Properties predicted by machine learning for materials that may not exist:

With ML-r2SCAN+rVV10, we obtain for a Sr8Ca12As10O5(301) slab (I4/mmm) (from the bulk band edges) an ionization potential of 2.55 eV.
Calculations on the (010) facet of Mg(N3)2 (magnesium diazide) (Fddd) (from the bulk band edges) with ML-hybrid DFT (HSE06) yield an ionization potential of 7.58 eV.